{"formula": "Na₂ZrTeO₆", "sg": "#148", "xc": "ML-HSE06", "predicted E_g (direct) [eV]": 4.9}
{"formula": "Sr₂CaIn₂Ga₄O₁₂", "sg": "#63", "xc": "ML-HSE06", "predicted E_g (direct) [eV]": 4.0}
{"formula": "NH₄NaMgBr₄", "sg": "#33", "xc": "ML-HSE06", "predicted E_g (direct) [eV]": 5.4}
{"formula": "Mg₂(OH)₃Cl", "sg": "#62", "xc": "ML-r2SCAN", "predicted E_g (direct) [eV]": 5.6}
{"formula": "ZnAl₃₁As₃₁Po", "sg": "#8", "xc": "ML-r2SCAN+rVV10", "predicted E_g (direct) [eV]": 1.6}
{"formula": "Na₆Hf₂Te₇", "sg": "#2", "xc": "ML-r2SCAN", "predicted E_g (direct) [eV]": 1.4}
{"formula": "K₄AgBr₅", "sg": "#156", "xc": "ML-HSE06", "predicted E_g (direct) [eV]": 3.7}
{"formula": "RbTlCrO₄", "sg": "#11", "xc": "ML-HSE06", "predicted E_g (direct) [eV]": 3.8}
{"formula": "AgTeF₅", "sg": "#62", "xc": "ML-HSE06", "predicted E_g (direct) [eV]": 5.3}
{"formula": "IrTe₆Cl₃", "sg": "#167", "xc": "ML-HSE06", "predicted E_g (direct) [eV]": 1.8}
{"formula": "Al₂Se₂S", "sg": "#109", "xc": "ML-GW (G₀W₀@r2SCAN)", "predicted E_g (direct) [eV]": 4.6}
{"formula": "Al₂Be₄O₇", "sg": "#186", "xc": "ML-PBEsol", "predicted E_g (direct) [eV]": 6.1}
{"formula": "C₆H₁₈N₄O₄", "sg": "#14", "xc": "ML-HSE06", "predicted E_g (direct) [eV]": 6.4}
{"formula": "Sr₂LaPaN₄", "sg": "#10", "xc": "ML-HSE06", "predicted E_g (direct) [eV]": 1.6}
{"formula": "ZnSb₂Te₄", "sg": "#166", "xc": "ML-HSE06", "predicted E_g (direct) [eV]": 0.6}
{"formula": "barium tetragermanate-type BaSi₄O₉", "sg": "#150", "xc": "ML-HSE06", "predicted E_g (direct) [eV]": 6.5}